# Surrogate-model predictions for known or invented materials

ML-RPBE run on Rh2MnCa2 (Immm), (011)-oriented surface finished: DFT-RPBE adsorption energy E_ads of S = -2.47 eV
ML-RPBE run on MnV2Si6 (C222), (131)-oriented surface finished: DFT-RPBE adsorption energy E_ads of N = -0.74 eV
ML-RPBE run on Sn2MgSb3 (R3m), (10-11)-oriented surface finished: DFT-RPBE adsorption energy E_ads of H = 0.05 eV
ML-RPBE run on MoCo6Ge (Ibam), (011) surface finished: DFT-RPBE adsorption energy E_ads of O = -0.46 eV
ML-r²SCAN run on Ti2BeC (P63/mmc), (10-10) surface finished: F adsorption energy (r2SCAN) = -2.78 eV
ML-RPBE run on Bi5GeS5 (C2/m), (010)-oriented surface finished: DFT-RPBE adsorption energy E_ads of H = 0.26 eV
ML-RPBE run on Ga2AlSe3 (C2/m), (110) surface finished: DFT-RPBE adsorption energy E_ads of H = 0.94 eV
ML-RPBE run on Mo3Si2N2 (P-6m2), (0001)-oriented surface finished: DFT-RPBE adsorption energy E_ads of O = -0.54 eV
ML-r²SCAN run on Zr2Co2Ga3Zn7 (Cmm2), (001) surface finished: r2SCAN-calculated adsorption energy E_ads for CO = -1.83 eV
ML-r²SCAN run on Pt21Pd15La21Li2 (Aem2), (010)-oriented surface finished: H adsorption energy (r2SCAN) = -0.69 eV
an ML model of the study of adsorption in HSE06+D4 (starting from r²SCAN+rVV10's structures) run on Ho3RuC4 (Pmc21), (001) surface finished: HSE06+D4 adsorption energy of sulfur = -3.02 eV
ML-RPBE run on MnRh4 (Cmmm), (151) surface finished: DFT-RPBE adsorption energy E_ads of H = -0.46 eV
ML-RPBE run on Nb2Sc2YSbO12 (C2/c), (111)-oriented surface finished: DFT-RPBE adsorption energy E_ads of H = -0.36 eV
an ML model of the study of adsorption in HSE06+D4 (starting from r²SCAN's structures) run on Sc4Ir2PtZn (R-3m), (0001) surface finished: HSE06+D4 adsorption energy of nitrogen = -1.45 eV
ML-RPBE run on Ni2Hf3Ge3 (Cmcm), (130)-oriented surface finished: DFT-RPBE adsorption energy E_ads of N = -1.67 eV
an ML model of the study of adsorption in HSE06 (starting from r²SCAN+rVV10's structures) run on Tl4Mo5O17 (P-1), (001) surface finished: CO adsorption energy (HSE06) = -0.03 eV
ML-RPBE run on Ag5ZnSnSi2 (Pm), (21-1) surface finished: *CO adsorption energy ΔE from RPBE = -0.19 eV
an ML model of the study of adsorption in HSE06 (starting from r²SCAN's structures) run on RhCr2Se8 (R3m), (10-10)-oriented surface finished: chlorine adsorption energy calculated with the HSE06 hybrid functional = -0.26 eV
ML-RPBE run on InPd6Sc5 (Immm), (013)-oriented surface finished: DFT-RPBE adsorption energy E_ads of N = -1.09 eV
ML-RPBE run on CaMnAgP (P4/nmm), (001) surface finished: DFT-RPBE adsorption energy E_ads of H = -0.14 eV
ML-RPBE run on ZrLi2Ca2S5 (Pm), (001)-oriented surface finished: DFT-RPBE adsorption energy E_ads of H = 0.91 eV
ML-RPBE run on Cd2Gd3Ge3 (Cmcm), (010)-oriented surface finished: DFT-RPBE adsorption energy E_ads of H = -0.15 eV
an ML model of the study of adsorption in HSE06+D4 (starting from r²SCAN's structures) run on AlYF6 (R-3), (10-11)-oriented surface finished: CO adsorption energy (HSE06+D4) = -0.60 eV
ML-r²SCAN run on VTa3B16 (P-1), (010)-oriented surface finished: S adsorption energy (r2SCAN) = -2.30 eV